Output of a DFT surrogate for real and hypothetical materials.

ML-r2SCAN run on Hf4Pb4CN in C2 finished: resistivity at 300 K = 36.4 μΩ cm
ML-r2SCAN run on HfTa3Ni2B6W4 in Fmm2 finished: resistivity at 300 K = 37.5 μΩ cm